Machine-learning estimates, not calculations

orthorhombic Pd$_{3}$Te$_{2}$ (010) on an orthorhombic GeF$_{2}$ (100) substrate was studied in ML-predicted r²SCAN+rVV10 (remark: this method failed a lab check: work of separation), where its work per unit area to separate the interface into two free surfaces equals 0.58 J m-2.